Co2Si/H-terminated diamond(110) Schottky contact; ML-DFT-r2SCAN; areal energy density of the interface 1.39 J/m²
La4YC5 (I4/m), (001) facet; ML-DFT-r2SCAN; surface formation energy 0.69 J/m²